Approximate values from a learned model (not first-principles results):

film of tetragonal CrO2(110) on 3R-CuCrO2(11-20) by ML-r2SCAN+rVV10 (remark: this method failed a lab check) -> ideal work of separation (W_sep) 1.9 J/m^2
film of cubic SrF2(110) on hexagonal InN(11-20), coincidence cell 4 by ML-r2SCAN+rVV10 (remark: this method failed a lab check) -> ideal work of separation (W_sep) 0.8 J/m^2